Approximate values from a learned model for materials that may not exist.

Q: What does ML-hybrid DFT (HSE06) give for the Al_C defect in Mg2B24C (space group P-4n2) (remark: further charges may be stable)?
A: The transition level above valence band (+1/0) is 0.91 eV.

Q: What does ML-hybrid DFT (HSE06) give for the La_Ba defect in BaBi2O4 (space group C2/m) (remark: further charges may be stable)?
A: The transition level above valence band (+1/0) is 3.72 eV.

Q: What does ML-hybrid DFT (HSE06) give for the La_Ca defect in calcium metastannate (space group R-3) (remark: further charges may be stable)?
A: The transition level above valence band (+1/0) is 4.77 eV.

Task: estimate the ML-hybrid DFT (HSE06) result for In on Zn's site in Zn2TeS (space group Cm) (remark: further charges may be stable).
Answer: transition level above valence band (+1/0) 1.97 eV

Task: estimate the ML-hybrid DFT (HSE06) result for the Vac_Ge defect in NaGeBO4 (space group I-4) (remark: further charges may be stable).
Answer: transition level above valence band (+1/0) 2.30 eV

Task: estimate the ML-hybrid DFT (HSE06) result for Zn vacancy in CdZnGeS4 (space group I-4) (remark: further charges may be stable).
Answer: transition level above valence band (+1/0) 0.64 eV

Q: What does ML-hybrid DFT (HSE06) give for the Zr_Lu defect in Lu2Ti4O11 (space group C2/c) (remark: further charges may be stable)?
A: The transition level above valence band (+1/0) is 4.21 eV.

Q: What does ML-DD-RSH-CAM give for Zr on Sc's site in ScAl3N4 (space group Cm) (remark: further charges may be stable)?
A: The transition level above valence band (+1/0) is 4.83 eV.

Task: estimate the ML-hybrid DFT (HSE06) result for the N_O defect in Lu2O2(O2) (space group C2/m) (remark: further charges may be stable).
Answer: transition level above valence band (+1/0) 2.02 eV

Q: What does ML-r²SCAN with HSE06 band edges give for the Ba_Au defect in Au2SiS3 (space group C222) (remark: further charges may be stable)?
A: The transition level above valence band (+1/0) is 1.86 eV.

Q: What does ML-hybrid DFT (HSE06) give for the Vac_F defect in CsK2SiF7 (space group P4/mbm) (remark: further charges may be stable)?
A: The transition level above valence band (+1/0) is 6.25 eV.

Q: What does ML-r²SCAN with HSE06 band edges give for the Ga_i defect in Rb2Ga4O7 (space group P-31m) (remark: further charges may be stable)?
A: The transition level above valence band (+1/0) is 4.43 eV.

Q: What does ML-hybrid DFT (HSE06) give for the Vac_Cu defect in CuHf2N3 (space group R-3m) (remark: further charges may be stable)?
A: The transition level above valence band (+1/0) is 0.01 eV.

Q: What does ML-r²SCAN with HSE06 band edges give for the Sr_i defect in SrMg2As2 (space group P-3m1) (remark: further charges may be stable)?
A: The transition level above valence band (+1/0) is 1.93 eV.

Q: What does ML-hybrid DFT (HSE06) give for the Ga_Sn defect in Cd2SnSiP4 (space group I-4) (remark: further charges may be stable)?
A: The transition level above valence band (+1/0) is 0.05 eV.

Task: estimate the ML-hybrid DFT (HSE06) result for the O_N defect in β-cuprous thiocyanate (space group P63mc) (remark: further charges may be stable).
Answer: transition level above valence band (+1/0) 0.66 eV

Q: What does ML-DD-RSH-CAM give for the Vac_P defect in cadmium diphosphide (space group P43212) (remark: further charges may be stable)?
A: The transition level above valence band (+1/0) is 0.97 eV.

Q: What does ML-hybrid DFT (HSE06) give for the Li_i defect in titanium(IV) oxide (space group P42/mnm) (remark: further charges may be stable)?
A: The transition level above valence band (+1/0) is 3.23 eV.

Task: estimate the ML-r²SCAN with HSE06 band edges result for the Cs_i defect in Cs2UO2(V2O7) (space group Pmmn) (remark: further charges may be stable).
Answer: transition level above valence band (+1/0) 2.89 eV

Task: estimate the ML-r²SCAN with HSE06 band edges result for O vacancy in AuAlWO6 (space group Pc) (remark: further charges may be stable).
Answer: transition level above valence band (+1/0) 1.93 eV

Task: estimate the ML-hybrid DFT (HSE06) result for Fe on V's site in GaCaVO4 (space group Cmcm) (remark: further charges may be stable).
Answer: transition level above valence band (+1/0) 0.39 eV

Q: What does ML-r²SCAN+rVV10 with HSE06 band edges give for the Au_Cd defect in cadmium tin diphosphide (space group I-42d) (remark: further charges may be stable)?
A: The transition level above valence band (+1/0) is 0.18 eV.

Task: estimate the ML-r²SCAN with HSE06 band edges result for a native vanadium interstitial in Ti3VO6 (space group Cc) (remark: further charges may be stable).
Answer: transition level above valence band (+1/0) 1.41 eV